| compound | symmetry | case | theory | remark | result |
|---|---|---|---|---|---|
| AuCaSi | P6₃/mmc | - | ML-DFT-r2SCAN | - | bulk resistivity at room temperature 27.3 micro-ohm cm |
| Al₅ScBa₃O₁₂ | C2/m | - | ML-HSE06, on the structure from r²SCANh | - | HSE06 electronic dielectric constant 2.96 |
| AgInTeSe | Cc | Sr on Ag's site, in the growth that favours it most | ML-r²SCAN+rVV10 with HSE06 band edges | further charges may be stable | defect formation energy E^f for a mid-gap Fermi level 1.38 eV |
| YScO₄ | Cm | C incorporated on the O sublattice (CO) | ML-r²SCAN with HSE06 band edges | further charges may be stable | ε(+1/0) − Ev 2.64 eV |
| Ra₃B₂N₄ | C2/c | - | ML-r²SCAN and r²SCAN+rVV10 | - | electronic part of the relative permittivity (εel) 4.55 |
| a-GaGeTeSe (atomic ratio Ga:Ge:Te:Se = 38:16:30:16) | - | - | ML-r²SCAN+D3 | a learned potential made the glass | ΔEf -0.28 eV atom⁻¹ |
| zircon-structured ZrSiO₄(101) with a Cu₃Au(111) overlayer | - | - | ML-r²SCAN+rVV10 with HSE06 band edges | - | electron Schottky barrier 3.22 eV |
| Si/a-Si₀.₈Sc₀.₂O₁.₉ interface | - | - | ML-r²SCAN with hybrid band edges | a learned potential made the glass; this method failed a lab check | ΔEc (Si₀.₈Sc₀.₂O₁.₉ relative to Si) 2.72 eV |
| CaKHS | R3m | (123̄2) surface plane | ML-DFT-r2SCAN | - | E_vac − E_VBM 4.29 eV |
| Al₅BaCs₆Fr₃H₂₆ | C2 | - | ML-DFT-r2SCAN | - | hole effective mass 3.6 m_0 |
| NiY₃Te₂O₁₁ | R3̄ | - | ML-DFT-r2SCAN | - | hole effective mass 7.4 m_0 |
| NaGaTe₂O₈ | C2/m | - | ML-DFT-r2SCAN | without LO-TO splitting | highest Γ-point phonon frequency 848 cm⁻¹ |
| a-Hf₁₅K₁₃.₄Ta₁₀O₆₁.₆ | - | - | ML-r²SCAN+rVV10 | a learned potential made the glass | density 6.91 g/cm³ |
| AlInSb₂ | I4̄2d | (110) surface plane, from the bulk band edges | ML-r²SCAN+rVV10 | - | E_vac − E_VBM 4.91 eV |
| In₀.₃₇₅Ga₀.₆₂₅P₀.₃₁₂₅Sb₀.₆₈₇₅/In₀.₁₈₇₅Al₀.₈₁₂₅As₀.₇₅Sb₀.₂₅ heterostructure, (110) orientation, at the in-plane lattice constant of GaAs₀.₃₁₂₅Sb₀.₆₈₇₅ | - | - | ML-HSE06+SOC | this method failed a lab check | VBM of In₀.₃₇₅Ga₀.₆₂₅P₀.₃₁₂₅Sb₀.₆₈₇₅ relative to In₀.₁₈₇₅Al₀.₈₁₂₅As₀.₇₅Sb₀.₂₅ 0.64 eV |
| ZrCu₅ on Si(111), with Sb segregated at the interface | - | - | ML-r²SCAN with HSE06 band edges | this method failed a lab check | electron Schottky barrier 0.27 eV |
| WY₂O₆ | P2₁2₁2₁ | Pr incorporated on the Y sublattice (PrY), optimal growth conditions for forming the defect | ML-r²SCAN with HSE06 band edges | further charges may be stable | defect formation energy E^f for a mid-gap Fermi level 0.21 eV |
| Te₂O₅Cl₂ | C2/c | - | ML-DFT-r2SCAN | - | r2SCAN high-frequency relative permittivity 4.20 |
| LaAlₓLu₁₋ₓO₃ (x = 0.25)/LaAlₓSc₁₋ₓO₃ (x = 0.75) heterostructure, (001) orientation, at the in-plane lattice constant of GdScO₃ | - | - | an ML model of a dielectric-dependent hybrid+SOC | this method failed a lab check | VBM of LaAl₀.₂₅Lu₀.₇₅O₃ relative to LaAl₀.₇₅Sc₀.₂₅O₃ 0.46 eV |
| Li3CuS2 | Ibam | - | ML-DFT-HSE06 | - | predicted energy band gap 3.18 eV |
| Gd4SnO7 | Pmn21 | - | ML-DFT-r2SCAN | without LO-TO splitting | highest Γ-point phonon frequency 619 cm⁻¹ |
| Be₂ZnSe₃ | Cc | Li incorporated on the Be sublattice (LiBe) | an ML model of the study of a defect (r²SCAN, against HSE06's band edges) | further charges may be stable | defect formation energy (DFE) with EF at the center of the band gap, under defect-favoring growth conditions -0.25 eV |
| Tm3InN | Pm-3m | (221) surface | ML-DFT-r2SCAN | - | γ_surf 1.58 J/m^2 |
| In0.625Al0.1875Ga0.1875As/Hg0.0625Mg0.9375S on GaAs(001) | - | - | ML-HSE06+SOC | this method failed a lab check | CBM of Hg₀.₀₆₂₅Mg₀.₉₃₇₅S relative to In₀.₆₂₅Al₀.₁₈₇₅Ga₀.₁₈₇₅As 0.51 eV |